| crystal | space group | case | functional | enthalpy of solution from the pure element [eV] |
|---|---|---|---|---|
| fcc aluminium | - | dilute Ag dopant | ML-r2SCAN | 0.21 |
| germanium | P6/mmm | dilute Zn dopant | ML-r2SCAN | 0.63 |
| elemental phosphorus | Cmce | dilute In dopant | ML-r²SCAN+rVV10 | 0.92 |
| Cr | Im-3m | dilute Si solute | ML-r2SCAN | -0.51 |
| body-centered cubic vanadium metal | - | dilute Sn dopant | ML-r2SCAN | -0.46 |
| Cu | Fm-3m | dilute Ir solute | ML-r2SCAN | 0.34 |
| face-centered cubic palladium | - | dilute Au dopant | ML-r2SCAN | -0.13 |
| elemental ruthenium | P6_3/mmc | dilute Fe dopant | ML-r2SCAN | 0.42 |
| Hf | P63/mmc | dilute Mn solute | ML-r2SCAN | 0.42 |
| β-wolfram | - | dilute Al dopant | ML-r2SCAN | 0.01 |
| elemental tin | Fm-3m | dilute Ag dopant | ML-r2SCAN | 0.40 |
| elemental tantalum | Fd-3m | dilute Mn dopant | ML-r2SCAN | 0.21 |
| Zr | P63/mmc | dilute Zn solute | ML-r2SCAN | -0.14 |
| metallic silver | P6_3/mmc | dilute Gd dopant | ML-r2SCAN | -0.11 |
| caesium | I4/mmm | dilute Al dopant | ML-r2SCAN | 0.92 |